Estimates for ideal, clean interfaces

ML-r2SCAN+rVV10 predicts that NiAl(110) on TiAl-ended Ti3AlN(001) (antiperovskite structure) (remark: this method has passed no lab check, and failed one on pairs that react) has a work of separation of 3.01 J/m². ML-r2SCAN+rVV10 gives Ce(001)/NaTaO3(001) (remark: this method failed a lab check: a work of adhesion's change between two substrates) a work of separation of 1.73 J/m². ML-r2SCAN+rVV10 gives the VIr3(100)/SrPd5(10-10) interface a work of separation of 4.72 J/m². ML-r2SCAN+rVV10 predicts that the PtTe2(0001)/Nb3B2(111) interface has a work of separation of 2.13 J/m². ML-r2SCAN+rVV10 predicts that the TaB2(10-11)/CaCd2As2(0001) interface (remark: this method failed a lab check: work of separation) has a work of separation of 1.2 J/m². ML-r2SCAN+rVV10 gives the Ti8C5(01-12)/TaP(001) interface a work of separation of 3.75 J/m². ML-r2SCAN+rVV10 predicts that the HoTl(110)/MnSe(100) interface (remark: this method failed a lab check: work of separation) has a work of separation of 1.4 J/m². ML-r2SCAN+rVV10 gives the TaAs(001)/Mo3B2(100) interface a work of separation of 4.88 J/m². ML-r2SCAN+rVV10 gives the SrTl(100)/AlInP2(001) [zincblende (100)] interface (remark: this method failed a lab check: work of separation) a work of separation of 1.69 J/m². ML-r2SCAN+rVV10 predicts that Ca(001)/ZnTiO3(0001) (remark: this method failed a lab check: a work of adhesion's change between two substrates) has a work of separation of 2.13 J/m². ML-r2SCAN+rVV10 gives Cmcm LaRh(111) on I4/mmm NbPd3(112) a work of separation of 2.92 J/m². ML-r2SCAN+rVV10 predicts that the Ir3Ge7(110)/TmAu(110) interface has a work of separation of 2.72 J/m². ML-r2SCAN+rVV10 predicts that the Co2FeSi(111)/LaOF(101) interface (remark: this method failed a lab check: work of separation) has a work of separation of 1.45 J/m². ML-r2SCAN+rVV10 gives the NdZn(110)/CuGaTe2(110) interface (remark: this method failed a lab check: work of separation) a work of separation of 1.58 J/m². ML-r2SCAN+rVV10 predicts that the Hf(0001)/SrIn2P2(0001) interface (remark: this method failed a lab check: work of separation) has a work of separation of 2.56 J/m². ML-r2SCAN+rVV10 predicts that the FePd(001)/CuInSe2(101) interface (remark: this method failed a lab check: work of separation) has a work of separation of 2.06 J/m². ML-r2SCAN+rVV10 gives the Nb2Se(100)/Cu3VSe4(110) interface (remark: this method failed a lab check: work of separation) a work of separation of 1.17 J/m². ML-r2SCAN+rVV10 predicts that Mo(110)/Al-terminated AlB2(0001) (remark: this method has passed no lab check, and failed one on pairs that react) has a work of separation of 4.68 J/m². ML-r2SCAN+rVV10 gives Pm-3m CsPbBr3(110) on Fd-3m MgAl2O4(110) a work of separation of 0.64 J/m². ML-r2SCAN+rVV10 gives P63/mmc Zr3Al3C5(0001) on P63mc GaN(0001)A (remark: this method failed a lab check: work of separation) a work of separation of 4.46 J/m². ML-r2SCAN+rVV10 predicts that Fm-3m Au(110) on I-4 Zr3Te(101) has a work of separation of 3.12 J/m². ML-r2SCAN+rVV10 gives the MnPt(110)/TaB(111) interface a work of separation of 3.98 J/m². ML-r2SCAN+rVV10 predicts that Pm-3m ThTe(111) on Fd-3m NdPt2(111) has a work of separation of 3.55 J/m². ML-r2SCAN+rVV10 gives the Pt(100)/HfGeTe4(010) interface (remark: this method failed a lab check: work of separation) a work of separation of 1.44 J/m². ML-r2SCAN+rVV10 gives P63/mmc Os(0001) on P63/mmc Ta2GaC(0001) a work of separation of 6.14 J/m². ML-r2SCAN+rVV10 gives the TaTe4(100)/Sr4As2O(001) interface (remark: this method failed a lab check: work of separation) a work of separation of 0.88 J/m². ML-r2SCAN+rVV10 gives the cubic GaN(100)/LiBr(100) interface a work of separation of 0.94 J/m². ML-r2SCAN+rVV10 predicts that the CuGaSe2(101)/Ba2ZnSb2(110) interface has a work of separation of 0.69 J/m². ML-r2SCAN+rVV10 predicts that Pm-3m TmTl(110) on I-42m Cu2CdSiTe4(001) (remark: this method failed a lab check: work of separation) has a work of separation of 1.35 J/m². ML-r2SCAN+rVV10 predicts that Pnma Ni2Si(101) on I4/mcm W2B(101) has a work of separation of 5.11 J/m². ML-r2SCAN+rVV10 predicts that the Ca2Sn(100)/ZnO(10-10) interface has a work of separation of 1.71 J/m². ML-r2SCAN+rVV10 gives the cubic TaN(100)/K2HgO2(001) interface (remark: this method failed a lab check: work of separation) a work of separation of 0.48 J/m².